Estimates, from a fitted model

compound | ML-estimated zero-frequency dielectric constant
AgTa<sub>0.51</sub>Nb<sub>0.49</sub>O<sub>3</sub>: 408
Br<sub>10</sub>Ho<sub>3</sub>K: 7.5
AgHg<sub>12</sub>S<sub>21</sub>Si<sub>3</sub>Ta: 18.5
Ba<sub>2</sub>CuIr<sub>2</sub>O<sub>7</sub>: 17.6
Al<sub>8</sub>Ba<sub>3</sub>O<sub>21</sub>Sr<sub>6</sub>: 12.0
Sb<sub>0.05</sub>Bi<sub>0.95</sub>I<sub>3</sub> (#148): 9.5
CK<sub>2</sub>S<sub>3</sub>: 7.0
I4/m Ba2TbNb0.92Ta0.08Ce0.018O6.04: 39.4
O<sub>4</sub>Zn<sub>3</sub>: 9.2
Cs3Sb1.8Bi0.2Cl9: 11.7
Ga<sub>2</sub>O<sub>7</sub>Rb<sub>8</sub>: 8.9
RbAg2MoBrO6: 8.5
NiO<sub>12</sub>Rb<sub>4</sub>W<sub>3</sub>: 10.2
Ge<sub>0.82</sub>O<sub>2</sub>Si<sub>0.18</sub>: 6.9
Ba<sub>2</sub>YNbCe<sub>0.0136</sub>Au<sub>0.0024</sub>O<sub>6.032</sub>: 42.8
B<sub>2</sub>Eu<sub>2</sub>O<sub>8</sub>Si: 10.2